Estimates, from a fitted model

# ML-estimated Debye temperature Θ_D [kelvin]; ML-estimated Young modulus [GPa]; ML-estimated incompressibility [GPa]; ML-estimated thermal conductivity [W/(cm K)]
Ti2GeIr6 = 314, 337, 283, 0.10
La3Y3Sn2S13 = 306, 88, 73, 0.010
Pb0.9Sn0.1Se0.83Te0.17 = 177, 65, 49.0, 0.010
holmium palladium telluride (Ho4Pd3Te16) = 170, 51, 42.6, 0.12
Sm3Mg3P6RuO12 = 434, 129, 100, 0.027
intermetallic HfNb2Mo = 263, 128, 167, 0.30
Gd4.5Mg0.5Co = 184, 55, 42.4, 0.018
intermetallic Zn5Ni2 = 364, 141, 115, 0.67
TiFe3P3Ru3 = 436, 269, 217, 0.036
strontium magnesium iron silicide (SrMgFe21Si6) = 441, 183, 138, 0.09
intermetallic Cu0.1792Sn0.856Pd2.696Au0.2688 = 254, 130, 156, 0.36
cadmium silver iodide (CdAg2I4) = 91.0, 14.3, 12.9, 0.0033
Ge2.25Si0.75NiP4 = 447, 130, 97, 0.070
intermetallic Ta0.74W0.26 = 278, 218, 219, 0.52
magnesium zinc selenide (MgZnSe2) = 263, 57, 57, 0.050
intermetallic SrMn2Bi2 = 185, 52, 37.1, 0.033
intermetallic ZnFe2 = 390, 156, 128, 0.33
potassium nitride (KN) = 258, 29.3, 21.1, 0.027
Ti4ReSn3 = 295, 152, 125, 0.038
Sc2TeO = 331, 126, 102, 0.060
Ca6MnTe6PtO21 = 319, 72, 62, 0.017
intermetallic Pd0.1Rh0.9 = 440, 321, 252, 1.1
NaGe2P3 = 308, 53, 42.2, 0.059
Cd2Pd5 = 256, 128, 148, 0.70